Estimates from a network trained on simulations for real and hypothetical materials:

Ca2LaGeN [P4/mmm] by ML-DFT (r2SCAN) → intraband plasma frequency 0.73 eV